These calculated values have been blurred a little, so none is exact

| crystal | space group | system | method | remark | result |
|---|---|---|---|---|---|
| ordered Hf0.5Zr0.5O2 | Pc | Si(Hf)-O(i), alloy in an ordered configuration | approximate HSE | - | (2+/0) CTL above the VBM 1.44 eV |
| α-quartz silicon dioxide | - | C(O)-S(O) | approximate HSE | C_O–S_O(+3) may not be converged | complex binding energy for C(O)^{2+} + S(O)^{+} → (C(O)-S(O))^{3+} (energy released on pairing) 1.3 eV |
| diamond-cubic carbon | Fd-3m | vacancy-mediated S diffusion on the C sublattice, neutral charge state | approximate HSE | The program warned of excitonic_instability at the lowest form or on the highest hop, so an electronic state may not be the lowest | migration barrier for 3D diffusion 7.41 eV |
| rock-salt magnesia | - | Al(Mg)-Al(Mg) | approximate HSE | - | complex binding energy for EF at midgap (energy released on pairing) -0.5 eV |
| diamond cubic Si | Fd-3m | Au on Si's site next to interstitial Na | approximate HSE | - | complex binding energy for Au(Si)^{0} + Na(i)^{+} → (Au(Si)-Na(i))^{+} (energy released on pairing) 0.28 eV |
| wurtzite beryllia | P63mc | Au interstitial migration, 1- charge state | approximate r²SCAN | In r2SCAN a form with the displaced host atom further from the guest, or the host further rearranged, lies up to 0.3 eV below the lowest compact form | Em in the (0 0 1) plane 1.77 eV |
| β-gallium(III) oxide | C2/m | Ar interstitial migration, neutral charge state | approximate r²SCAN | - | migration barrier height along [0 1 0] 0.46 eV |
| wurtzite AlN | P63mc | Zr on Al's site next to interstitial N | approximate HSE | - | complex binding energy for Zr(Al)^{+} + N(i)^{+} → (Zr(Al)-N(i))^{2+} (energy released on pairing) -0.7 eV |